Estimated by a model fitted to DFT

When orthorhombic RuSb<sub>2</sub>(010) covered by tetragonal Mo<sub>2</sub>N(100) is calculated with ML-estimated r2SCAN+rVV10 (remark: this method failed a lab check: work of separation), the work of separation is 1.9 J/m^2.